Approximate values from a learned model for possibly hypothetical materials

Crystal, Method, Remark, Work of separation [J/m²]
"yttrium monoselenide (100) [Fm-3m]/Ba5Sb4 (001) [Cmce], coincidence cell 2", ML-r2SCAN+rVV10, this method failed a lab check, 0.6
"barium hexafluorosilicate (11-20) [R-3m]/indium phosphide (111)B [F-43m], coincidence cell 2", ML-r2SCAN+rVV10, this method failed a lab check, 0.4
Mo2GaC (0001) [P6_3/mmc]/tellurium (10-10) [P3_121], ML-r2SCAN+rVV10, this method failed a lab check, 3.1
neodymium metaborate (10-1) [C2/c]/lead zirconate (001) [Pbam], ML-r2SCAN+rVV10, this method failed a lab check, 1.2
silver indium sulfide (110) [I-42d]/lanthanum yttrium oxide (100) [Pnma], ML-r2SCAN+rVV10, this method failed a lab check, 1.2
potassium iodide (100) [Fm-3m]/diiridium phosphide (111) [Fm-3m], ML-r2SCAN+rVV10, this method failed a lab check, 0.6
"ruthenium dioxide (110) [P4_2/mnm]/aluminum antimonide (111)B [F-43m], coincidence cell 3", ML-r2SCAN+rVV10, this method failed a lab check, 2.3
"disilicon dinitride oxide (100) [Cmc2_1]/Y6WO12 (11-20) [R-3], coincidence cell 4", ML-r2SCAN+rVV10, this method failed a lab check, 2.0
bismuth vanadate (010) [C2/c]/dysprosium oxide (110) [Ia-3], ML-r2SCAN+rVV10, this method failed a lab check, 1.4
Nb3Si (100) [P4_2/n]/AlInN2 (010) [Pmc2_1] [wurtzite (10-10)], ML-r2SCAN+rVV10, this method failed a lab check, 3.3
germanium (100) [Fd-3m]/calcium metaantimonate (10-11) [P-31m], ML-r2SCAN+rVV10, this method failed a lab check, 1.3
Ta3Al2C (100) [P4_132]/gadolinium tantalate (001) [P2/c], ML-r2SCAN+rVV10, this method failed a lab check, 2.1
Fm-3m PtSn2(110) on F-43m GaAs(110), ML-r2SCAN+rVV10, this method failed a lab check, 0.9
Fm-3m Au(111) on R-3c ScBO3(10-14), ML-r2SCAN+rVV10, this method failed a lab check, 0.6
tin telluride (111) [Fm-3m]/cobalt phosphorus trisulfide (001) [C2/m], ML-r2SCAN+rVV10, this method failed a lab check, 0.3
barium zirconate (100) [Pm-3m]/hafnium diselenide (0001) [P-3m1], ML-r2SCAN+rVV10, this method failed a lab check, 0.5